Surrogate-model predictions

ML-estimated r2SCAN+rVV10 gives P63/mcm Hf5Si3(0001) on top of P-3m1 Mg3Sb2(0001) (remark: this method failed a lab check: work of separation) a work of separation of 2.75 J/m².

ML-estimated r2SCAN+rVV10 gives Pm-3m ZrRu(111) on top of P-3m1 ThCu2P2(0001) (remark: this method failed a lab check: work of separation) a work of separation of 2.98 J/m².